# A fitted model's guesses for materials that may not exist

1. triclinic Co₂MnWO₆ [P1, triclinic]: ML-r2SCAN+U transverse wave speed cT 2.93 km s⁻¹
2. triclinic Ca₃Mn₂Ru₂O₁₂ [P1, triclinic]: ML-r2SCAN+U transverse wave speed cT 4.22 km s⁻¹
3. tetragonal La₂AgRh₄Ge₃ [P4̄m2, tetragonal]: ML-r2SCAN meta-GGA transverse wave speed cT 1.98 km s⁻¹
4. trigonal YMgGaGe₂ [P3m1, trigonal]: ML-r2SCAN meta-GGA transverse wave speed cT 3.04 km s⁻¹
5. Sc6Zn3Ag4Ir9 [C2/m]: ML-r2SCAN meta-GGA transverse wave speed cT 2.26 km s⁻¹
6. tetragonal Cr₂RhIr [P4/mmm, tetragonal]: ML-r2SCAN meta-GGA transverse wave speed cT 3.21 km s⁻¹
7. orthorhombic Fe₆Cu₃Bi₈Pd₃ [Pnma, orthorhombic]: ML-r2SCAN meta-GGA transverse wave speed cT 1.53 km s⁻¹
8. Sc4C2BiS [P-6m2]: ML-r2SCAN meta-GGA transverse wave speed cT 3.59 km s⁻¹
9. hexagonal YbCu₂ [P6₃/mmc, hexagonal]: ML-r2SCAN meta-GGA transverse wave speed cT 1.88 km s⁻¹
10. triclinic C₂₃H₂₈ClO₃P [P1, triclinic]: ML-r2SCAN+rVV10 transverse wave speed cT 1.76 km s⁻¹
11. triclinic LaBiSnS₅ [P1, triclinic]: ML-r2SCAN+rVV10 transverse wave speed cT 1.92 km s⁻¹
12. rhombohedral Hf₆CF [R3̄, rhombohedral]: ML-r2SCAN meta-GGA transverse wave speed cT 2.42 km s⁻¹
13. Ti10CoAsSb4 [I422]: ML-r2SCAN meta-GGA transverse wave speed cT 3.28 km s⁻¹
14. monoclinic Ag₇Au₂Al₂ [C2/m, monoclinic]: ML-r2SCAN meta-GGA transverse wave speed cT 1.66 km s⁻¹
15. CaGaRh2Al [Imm2]: ML-r2SCAN meta-GGA transverse wave speed cT 2.38 km s⁻¹
16. monoclinic Y₇Ga₃ [C2/m, monoclinic]: ML-r2SCAN meta-GGA transverse wave speed cT 2.32 km s⁻¹